Approximate values from a learned model for materials that may not exist (not calculations)

formula & symmetry & case & method & remark & result \\
\hline
Si₁₀Sb₂₁Se₆₉ glass & - & - & ML-r2SCAN+rVV10 & a learned potential made the glass & Young's modulus 16 GPa \\
β-Al₁.₂₅In₀.₂₅Ga₀.₅O₃/β-Al₀.₅In₀.₂₅Ga₁.₂₅O₃, pseudomorphic on β-AlGaO₃(010) & - & - & an ML model of a dielectric-dependent hybrid+SOC & this method failed a lab check & hole barrier from the first layer into the second -0.3 eV \\
Pm-3n Nb3Pt(100) on P-31m SrSb2O6(11-20), fit 2 & - & - & ML-r2SCAN+rVV10 & this method failed a lab check & work of separation 4.2 J/m² \\
Si₀.₅₃La₀.₄₇O₁.₁₃₅N₀.₄₂ glass & - & - & ML-r²SCAN & a learned potential made the glass & formation energy -2.8 eV/atom \\
Cr & Im-3m & dilute Se solute & ML-r²SCAN & - & heat of solution from its element 1.6 eV \\
Al₆Zn₁₀SiNi₂Rh₅ & P4/mbm & - & ML-r²SCAN & - & plasma frequency 4.0 eV \\
Ho3Ir7B2 & R-3m & - & ML-r²SCAN & 4f levels left out & estimated band gap 0.0 eV \\
ordered Ba₀.₅Ca₀.₅CO₃ & P2₁/m & I(O) center & ML-HSE06 & further charges may be stable & transition level above valence band (+1/0) 3.6 eV \\
NiLi₂F₆ & P4₂/mnm & - & ML-r2SCAN+U & - & estimated band gap 2.1 eV \\
Bi(0001) on a Zr-ended aluminium diboride-structured ZrB₂(0001) substrate & - & - & ML-r2SCAN+rVV10 & this method failed a lab check & work of separation 1.8 J/m² \\
CuZn in contact with Si(110) & - & - & ML-r²SCAN & - & interface energy 1.0 J/m² \\
TiAl(101) on HfSi(210) (FeB structure) & - & - & ML-r2SCAN+rVV10 & this method failed a lab check & work of separation 3.1 J/m² \\
Au₂Mg₂LaGe₂ & R3̄m & - & ML-r²SCAN & - & shear modulus 40 GPa \\
Y₅CS₅ & C2/m & - & ML-HSE06 & - & estimated band gap 0.0 eV \\
Nb₂SrCl₄ & Pbcm & interchange of one Sr atom and one Nb atom, charge: 0 & ML-r²SCAN & - & energy to exchange two nearby atoms 5.5 eV \\
MoTi₅N₆ & C2/m & - & ML-r²SCAN & - & shear modulus 183 GPa \\
C₂₀H₁₂Cl₂N₂ & R3c & - & ML-r2SCAN+rVV10 & - & hole mass 7 m_e \\
CaTi on amorphous ZrO2 & - & - & ML-r²SCAN & a learned potential made the glass & unrelaxed work of separation 3.7 J/m² \\
InₓGa₁₋ₓAs (x = 0.375)/In₀.₅Ga₀.₅As₀.₀₆₂₅P₀.₉₃₇₅, pseudomorphic on In₀.₇₅Al₀.₂₅As(001) & - & - & ML-HSE06+SOC & this method failed a lab check & electron barrier from the first layer into the second 0.5 eV \\
ZnSe/In0.0625Al0.9375As0.125P0.875 on GaAs(001) & - & - & ML-HSE06+SOC & this method failed a lab check & electron barrier from the first layer into the second -0.2 eV \\
Pt₆Br₂B & C2/m & - & ML-r²SCAN & - & energy of formation -0.1 eV per atom \\
amorphous Te73Ta19Ti8 oxide & - & - & ML-r²SCAN & a learned potential made the glass & static dielectric constant 24 \\
amorphous Si46Co33Hf21 oxide & - & - & ML-r2SCAN+rVV10 & a learned potential made the glass & Young's modulus 80 GPa \\
GdSr₂O₃(114) & Immm & - & ML-r2SCAN+rVV10 & - & work function 3.2 eV \\